| crystal | symmetry | functional | estimated smallest direct band-gap energy Eg,dir [eV] |
|---|---|---|---|
| Bi3Se3I | P3m1, #156 | ML-hybrid DFT (HSE06) | 0.88 |